Estimated by a model fitted to DFT

| Formula | Theory | Remark | Interfacial work of separation [J/m^2] |
|---|---|---|---|
| LaSe(100) [Fm-3m]/BaCu2Se2(100) [Pnma] | ML-r2SCAN+rVV10 | this method failed a lab check: work of separation | 1.35 |
| ScSi(010) [Cmcm]/TmOI(001) [P4/nmm] | ML-r2SCAN+rVV10 | this method failed a lab check: work of separation | 0.57 |